Machine-learning estimates, not calculations

1. cubic TaN(100)/cubic Li₂Se(110) stack: ML-estimated r²SCAN+rVV10 (remark: this method failed a lab check: work of separation) work of separation per unit area 0.93 J/m2
2. L12 PaIr₃(100)/orthorhombic Pd₃B(001) stack: ML-estimated r²SCAN+rVV10 work of separation per unit area 3.63 J/m2
3. hexagonal Ru(10-10)/orthorhombic FeSe₂(101) stack: ML-estimated r²SCAN+rVV10 (remark: this method failed a lab check: work of separation) work of separation per unit area 2.67 J/m2
4. Pa-3 PdSb2(111) on R-3m RbLaSe2(0001): ML-estimated r²SCAN+rVV10 (remark: this method failed a lab check: work of separation) work of separation per unit area 0.33 J/m2
5. cubic LaZn(110)/orthorhombic Ti₃B₄(001) stack: ML-estimated r²SCAN+rVV10 work of separation per unit area 2.52 J/m2
6. cubic GaAs(110)/orthorhombic LiC(011) stack: ML-estimated r²SCAN+rVV10 work of separation per unit area 0.38 J/m2
7. trigonal GeO₂(10-11)/orthorhombic Ba₂ZnBi₂(010) stack: ML-estimated r²SCAN+rVV10 work of separation per unit area 1.4 J/m2
8. cubic PbS(110)/cubic LuNiSb(110) stack: ML-estimated r²SCAN+rVV10 work of separation per unit area 2.13 J/m2